compound  space group  system  theory  remark  formation energy ΔE$_f$ with the Fermi level at the center of the bandgap [eV]
Ag$_2$SO$_4$  No. 70  F$_\text{O}$ defect, optimal growth conditions for forming the defect  ML-r2SCAN with HSE06 band edges  further charges may be stable  1.27